Q: What does ML-r²SCAN+rVV10 with HSE06 band edges give for Tl (0001) on a NaCl (001) substrate?
A: The E_c − E_F at the interface is 2.5 eV.

Q: What does ML-DFT-PBEsol give for W3SiN5 (P321)?
A: The K_0 is 239 GPa.

Q: What does ML-DFT-r2SCAN give for CuBaAs (P2_13)?
A: The electronic part of the relative permittivity (ε_el) is 14.

Task: estimate the ML-r²SCAN+rVV10 result for the GaCd3N(310) surface (Pm-3m).
Answer: E_vac − E_F 4.1 eV

Task: estimate the ML model of a dielectric-dependent hybrid with spin–orbit coupling result for the Sr0.5Ba0.5ZrO3–Sr0.5Ba0.5HfO3 heterointerface, (001) orientation, at the in-plane lattice constant of LaInO3 (remark: this method failed a lab check).
Answer: CBO (second layer relative to the first layer) 0.5 eV

Task: estimate the ML-DFT-r2SCAN result for the (110) surface of MnCd (Imma).
Answer: E_vac − E_F 4.1 eV

Q: What does ML-r²SCAN+rVV10 with HSE06 band edges give for I4/mmm TiAl3(001) on P2/c LuTaO4(010) (remark: this method failed a lab check)?
A: The E_c − E_F at the interface is 0.9 eV.

Q: What does ML-DFT-HSE06 give for ZrCs2Br5I (I4mm)?
A: The predicted VBM–CBM gap is 3.3 eV.

Q: What does ML-r²SCAN+U+rVV10 give for BaCo(AsO4)2 (R-3)?
A: The rigidity modulus is 43 GPa.

Task: estimate the ML-DFT-r2SCAN result for the (100) surface of Mn2SiO5 (C2/c).
Answer: VBM depth below vacuum 6.3 eV

Q: What does ML-DFT-r2SCAN give for SrGeWO6 (P312)?
A: The E_form is -2.4 eV atom⁻¹.

Task: estimate the ML-DFT-r2SCAN result for the Al5NiRu3Rh(11-20) surface (R3m).
Answer: surface energy γ 2.3 J/m2

Task: estimate the ML-r²SCAN+rVV10 result for Mg (0001) on a MoSi2 (101) substrate (remark: this method failed a lab check).
Answer: interfacial work of separation 2.1 J/m2

Task: estimate the ML-r²SCAN+rVV10 with HSE06 band edges result for a trigonal La2O2Se (0001)/cubic ZrO2 (111) stack.
Answer: VBO (film relative to the substrate) 1.6 eV

Task: estimate the ML-r²SCAN+rVV10 result for the Bi6ZnCa7TeSe16(0001) surface (P3_121).
Answer: VBM depth below vacuum 6.0 eV

Q: What does ML-r²SCAN+rVV10 give for melt-quenched amorphous B:H (28 at.% H, density 1.469 g/cm³) (remark: a learned potential made the glass)?
A: The formation energy E_f is 0.1 eV atom⁻¹.

Q: What does ML-DFT-r2SCAN give for the Ca3Si4P6(10-2) surface (P2_1/m)?
A: The VBM depth below vacuum is 4.0 eV.

Task: estimate the ML-r²SCAN+rVV10 result for CoAl(110) on NaCl(110) (rock salt structure) (remark: this method failed a lab check).
Answer: interfacial work of separation 0.5 J/m2

Q: What does ML-DFT-r2SCAN give for YS on Si(110)?
A: The interfacial energy is 0.8 J/m2.

Q: What does ML-r²SCAN+rVV10 with HSE06 band edges give for Mn on F's site in SnPO3F (P21/c) (remark: further charges may be stable)?
A: The (0/-) charge transition level above the VBM is 2.4 eV.

Q: What does ML-DFT-r2SCAN give for Pd3Ni2B (P4_332)?
A: The predicted VBM–CBM gap is 0.0 eV.

Q: What does ML-HSE06 with spin–orbit coupling give for the In0.375Al0.625As0.25P0.75–InP heterointerface, (001) orientation, at the in-plane lattice constant of GaP (remark: this method failed a lab check)?
A: The CBO (second layer relative to the first layer) is -0.1 eV.

Q: What does ML-r²SCAN+rVV10 give for TaSe3 (P2_1/m)?
A: The predicted VBM–CBM gap is 0.0 eV.

Task: estimate the ML-DFT-r2SCAN result for Mo2Mn6P3 (Pmmn).
Answer: E_form -0.4 eV atom⁻¹